Compound  Symmetry  Method  Phonon-limited resistivity at 300 K [μΩ cm]
Ti2CoAl4Si2  I4/mmm  ML-r2SCAN meta-GGA  22.2
CoNiPt2  I4/mmm  ML-PBEsol+SOC  5.3
Fe2Ga2Sr  P4/mmm  ML-r2SCAN meta-GGA  51
C6Fe6Si4Ta3Y2  P312  ML-r2SCAN meta-GGA  87
Li6SiSn  P4/mmm  ML-r2SCAN meta-GGA  18.0
Mn6CuGa  P4/mmm  ML-DFT (PBEsol)  57
C4CuNb4Ti3  F222  ML-r2SCAN meta-GGA  63
S4VZr2  C2/m  ML-r2SCAN meta-GGA  103
AsCr5O4  P4/mbm  ML-r2SCAN meta-GGA  60
Be4Mg3Si2  R3m  ML-r2SCAN meta-GGA  14.2
Al3Ca3Ga  P63/mmc  ML-r2SCAN meta-GGA  52
Al4Bi3O4P  P4/mmm  ML-PBEsol+SOC  19.3
Cu2GdMn2Nb2Y6  I-4m2  ML-DFT (PBEsol)  132
Cu2Gd4O  I4/mmm  ML-DFT (PBEsol)  96
PdV3  Fm-3m  ML-r2SCAN meta-GGA  58
HfInMg3Rh9Sc4  Cm  ML-DFT (PBEsol)  6.5